Compound	Theory	Remark	Result
a-Ga13Te43S44	ML-r2SCAN+D3	a learned potential made the glass	predicted electronic gap not counting tail states 1.06 eV
a-(SiO2)0.465(SrO)0.454(Ta2O5)0.081	ML-HSE06	a learned potential made the glass	predicted Eg (with band tails) 5.28 eV
a-(SiO2)0.75(Al2O3)0.144(La2O3)0.106	ML-HSE06	a learned potential made the glass	predicted Eg (with band tails) 5.70 eV
a-Ta14As22Sb11Se53	ML-HSE06	a learned potential made the glass	predicted electronic gap not counting tail states 1.98 eV
amorphous Si13Ge7Ga47S33	ML-r2SCAN+D3	a learned potential made the glass	predicted electronic gap not counting tail states 1.78 eV
amorphous Si56Y23Al21 oxide	ML-r2SCAN	a learned potential made the glass	predicted Eg (with band tails) 4.67 eV
amorphous Si43Al35Y22 oxide	ML-HSE06	a learned potential made the glass	predicted Eg (with band tails) 5.69 eV
a-(Ta2O5)0.342(SiO2)0.658	ML-HSE06	a learned potential made the glass	predicted Eg (with band tails) 5.05 eV
a-(Al2O3)0.667(SrO)0.333	ML-HSE06	a learned potential made the glass	predicted Eg (with band tails) 5.03 eV
a-Si0.72Ti0.28O1.854N0.098	ML-HSE06	a learned potential made the glass	predicted Eg (with band tails) 3.99 eV
a-Si0.7Ta0.22Y0.08O1.718N0.234	ML-HSE06	a learned potential made the glass	predicted Eg (with band tails) 4.10 eV
a-(La2O3)0.457(SiO2)0.45(Y2O3)0.054(Al2O3)0.039	ML-r2SCAN	a learned potential made the glass	predicted Eg (with band tails) 4.33 eV
amorphous Ti70Se30 oxide	ML-r2SCAN	a learned potential made the glass	predicted Eg (with band tails) 2.65 eV
a-Al17Ge25P13Te35Se10	ML-HSE06	a learned potential made the glass	predicted electronic gap not counting tail states 1.69 eV
a-(Al2O3)0.685(Y2O3)0.102(SiO2)0.148(Sc2O3)0.065	ML-HSE06	a learned potential made the glass	predicted Eg (with band tails) 5.38 eV
amorphous Si70Sr30 oxynitride with 19% N	ML-r2SCAN	a learned potential made the glass	predicted Eg (with band tails) 3.52 eV
a-Ge17Si10Te73	ML-HSE06	a learned potential made the glass	predicted electronic gap not counting tail states 1.35 eV
a-(SiO2)0.56(MgO)0.44	ML-r2SCAN	a learned potential made the glass	predicted Eg (with band tails) 4.30 eV
amorphous Si89Cr7Ti4 oxynitride with 6% N	ML-HSE06	a learned potential made the glass	predicted Eg (with band tails) 4.25 eV
a-Sb22Se36S42	ML-r2SCAN+D3	a learned potential made the glass	predicted electronic gap not counting tail states 1.27 eV
a-Si0.74La0.26O1.36N0.34	ML-r2SCAN	a learned potential made the glass	predicted Eg (with band tails) 3.54 eV
amorphous As78La22 oxide	ML-r2SCAN	a learned potential made the glass	predicted Eg (with band tails) 3.46 eV
amorphous Si38Ta38Sc24 oxynitride with 35% N	ML-HSE06	a learned potential made the glass	predicted Eg (with band tails) 3.60 eV
a-Si0.86Ti0.08Al0.06O1.433N0.358	ML-r2SCAN	a learned potential made the glass	predicted Eg (with band tails) 2.34 eV
amorphous Ge20Si22Se58	ML-r2SCAN+D3	a learned potential made the glass	predicted electronic gap not counting tail states 1.93 eV
a-(Ta2O5)0.342(SiO2)0.577(MgO)0.081	ML-HSE06	a learned potential made the glass	predicted Eg (with band tails) 4.92 eV
a-Sn27Ga13Sb60	ML-HSE06	a learned potential made the glass	predicted electronic gap not counting tail states 1.36 eV
amorphous Al74Y10La9Si7 oxide	ML-r2SCAN	a learned potential made the glass	predicted Eg (with band tails) 4.21 eV
a-(Al2O3)0.617(MgO)0.267(La2O3)0.05(SiO2)0.067	ML-r2SCAN	a learned potential made the glass	predicted Eg (with band tails) 4.02 eV
a-(Ga2O3)0.68(Ta2O5)0.32	ML-HSE06	a learned potential made the glass	predicted Eg (with band tails) 4.65 eV
amorphous Si52Se48	ML-HSE06	a learned potential made the glass	predicted electronic gap not counting tail states 2.40 eV
a-Si0.94Sc0.06O1.36N0.406	ML-HSE06	a learned potential made the glass	predicted Eg (with band tails) 4.56 eV